Machine-learning estimates, not calculations

When a nearest-neighbor pair of a N interstitial and Ge in place of one Sn atom in rutile SnO2 (P42/mnm) is calculated with surrogate HSE06, the binding energy (positive if they attract) (Ge_Sn(0) + N_i(+2) → Ge_Sn–N_i(+2)) is 0.55 eV. When a nearest-neighbor pair of Si on the La site and B in place of one La atom in hexagonal La2O3 (P-3m1) is calculated with surrogate HSE06, the pair binding energy (B_La(+2) + Si_La(+1) → B_La–Si_La(+3)) is 0.67 eV. We ran ML-HSE06 on Be at a Si site paired with Sc substituting for C in 4H-SiC (P63mc) and found that its defect-pair binding energy for Be_Si(-1) + Sc_C(0) → Be_Si–Sc_C(-1) is 2.79 eV. When a carbon atom occupying an oxygen site paired with a Sb_Ti substitution in anatase TiO2 is calculated with ML-HSE06, the defect-pair binding energy for C_O(+1) + Sb_Ti(+1) → C_O–Sb_Ti(+2) is 0.27 eV. When Li substituting for B paired with an extra, interstitial Co atom in cubic BAs (F-43m) is calculated with surrogate HSE06, the binding energy of the complex formed via Li_B(-2) + Co_i(+1) → Li_B–Co_i(-1) is 1.56 eV. When La on the Hf sublattice with the Ba-on-Hf substitution as its nearest neighbour in monoclinic HfO2 is calculated with surrogate HSE06, the energy gain upon Ba_Hf(0) + La_Hf(-1) → Ba_Hf–La_Hf(-1) is 0.5 eV. We ran surrogate HSE06 on the 1NN complex of Ge occupying one Si site with one Cu atom in an interstitial position in α-quartz SiO2 (P3221) and found that its binding energy when E_F lies at the valence band's top is 0.04 eV. We ran ML-predicted HSE06 on Na on Si's site next to Sn on Si's site in sinoite (Si2N2O) and found that its binding energy of the 0 complex is 0.65 eV. We ran ML-HSE06 on a complex of N replacing an O atom and a W_Hf substitution in hafnon, HfSiO4 and found that its binding energy (positive if they attract) (N_O(+1) + W_Hf(+2) → N_O–W_Hf(+3)) is -0.23 eV. We ran surrogate HSE06 on the nearest-neighbour pair of Sn substituting for C and substitutional Sb on the C site in diamond and found that its pair binding energy (Sb_C(+1) + Sn_C(0) + 2 e⁻ → Sb_C–Sn_C(-1)) is -3.05 eV. When the first-neighbour pair formed by the Cl_O substitutional defect and In occupying one Zr site in monoclinic ZrO2 (P21/c) is calculated with surrogate HSE06, the binding energy (positive if they attract) (Cl_O(+1) + In_Zr(-1) → Cl_O–In_Zr(0)) is 0.88 eV. When interstitial vanadium next to a substitutional Ag impurity at the Al site in AlAs is calculated with ML-predicted DFT-HSE06, the binding energy (positive if they attract) (between neutral defects) is 2.68 eV. We ran estimated HSE06 on one Ga atom in place of a host Si atom immediately neighbouring the Mg-on-Si substitution in beta-Si3N4 (P63/m) and found that its reaction energy gain for Ga_Si(-1) + Mg_Si(-2) → Ga_Si–Mg_Si(-3) is -1.4 eV. We ran ML-HSE06 on a nearest-neighbor pair of substitutional Mo on the Ga sublattice and a Hf atom occupying a Ga site in β-Ga2O3 and found that its binding energy of the pair in charge state +2 is -0.32 eV. We ran surrogate HSE06 on an As_Zr substitution paired with tantalum on the hafnium site in HfZrO4 (Pc) (an ordered alloy) and found that its neutral complex dissociation energy is 1.9 eV. When vanadium in an interstitial position neighboring a lithium atom occupying a beryllium lattice site in bromellite (beryllia) is calculated with ML-predicted HSE06, the binding energy (positive if they attract) (Li_Be(-1) + vanadium_i(-3) → Li_Be–vanadium_i(-4)) is -1.12 eV.